{"compound": "Mo(Nb) alloy at 800 K", "method": "ML-r2SCAN", "free energy of segregation to grain boundaries [eV]": -0.1}
{"compound": "Ag(Sr) alloy at 600 K", "method": "ML-r2SCAN", "free energy of segregation to grain boundaries [eV]": -0.9}
{"compound": "N-doped hcp-Co at 800 K", "method": "ML-r2SCAN", "free energy of segregation to grain boundaries [eV]": -0.5}
{"compound": "Cu(Ca) alloy at 750 K", "method": "ML-r2SCAN", "free energy of segregation to grain boundaries [eV]": -1.3}
{"compound": "Ti(Mo) alloy at 500 K", "method": "ML-r2SCAN", "free energy of segregation to grain boundaries [eV]": -0.4}
{"compound": "Ti(Ir) alloy at 800 K", "method": "ML-r2SCAN", "free energy of segregation to grain boundaries [eV]": -0.5}
{"compound": "Ag(Zn) alloy at 600 K", "method": "ML-r2SCAN", "free energy of segregation to grain boundaries [eV]": -0.1}
{"compound": "Ag(K) alloy at 500 K", "method": "ML-r2SCAN", "free energy of segregation to grain boundaries [eV]": -0.9}
{"compound": "Ti(Rh) alloy at 450 K", "method": "ML-r2SCAN", "free energy of segregation to grain boundaries [eV]": -0.5}
{"compound": "Mo(P) alloy at 500 K", "method": "ML-r2SCAN", "free energy of segregation to grain boundaries [eV]": -1.8}
{"compound": "Ag(Mg) alloy at 550 K", "method": "ML-r2SCAN", "free energy of segregation to grain boundaries [eV]": -0.1}
{"compound": "Bi in Mo at 700 K", "method": "ML-r2SCAN", "free energy of segregation to grain boundaries [eV]": -1.6}
{"compound": "Rh(F) alloy at 600 K", "method": "ML-r2SCAN", "free energy of segregation to grain boundaries [eV]": -1.4}
{"compound": "Al(Au) alloy at 700 K", "method": "ML-r2SCAN", "free energy of segregation to grain boundaries [eV]": -0.4}
{"compound": "Ru in hcp Co at 600 K", "method": "ML-r2SCAN", "free energy of segregation to grain boundaries [eV]": -0.2}
{"compound": "Cu(Sb) alloy at 750 K", "method": "ML-r2SCAN", "free energy of segregation to grain boundaries [eV]": -0.7}